ML estimates

Calculations on Zr2AgZn2(100) surface (space group #127) with ML-RPBE yield a CO adsorption energy (RPBE) of -2.21 eV.
Calculations on the MnPTe3 bilayer with ML-r²SCAN+rVV10 (remark: this method failed a lab check) yield an ideal work of separation of 0.286 J/m2.
Calculations on amorphous B20.5Si20.5O33.6N25.4 with ML-r²SCAN+rVV10 (remark: a learned potential made the glass) yield a density of 2.24 g cm⁻³.
With ML-RPBE, we obtain for the (010) surface of Mg3RhCu (space group Cmcm) a C adsorption energy (RPBE) of 3.24 eV.